Surrogate-model predictions

At the ML-predicted r2SCAN+rVV10 level, P63/mmc Be(0001) on Fm-3m LaMg3(100) shows a work of separation of 2.3 J/m².

At the ML-predicted r2SCAN+rVV10 level, Ni₃S₂(101̄1) on an Y₃Ge₅(001) substrate shows a work of separation of 1.8 J/m².